single-layer BiOCl on a Ta2Se electrode by ML-r2SCAN+rVV10 -> work of adhesion W_adh for rigid separation 0.26 J m-2
film of Mo2N(001) on Ca2SiO4(010) by ML-r2SCAN+rVV10 with HSE06 band edges (remark: this method failed a lab check) -> n-type Schottky barrier height 1.58 eV
La2Ru2B2C (C2/m, no. 12) by ML-r²SCAN -> room-temperature resistivity 48 μΩ cm
glassy Si0.72K0.22Li0.06O1.58 by ML-r2SCAN+rVV10 (remark: a learned potential made the glass) -> mass density 2.23 g/cm³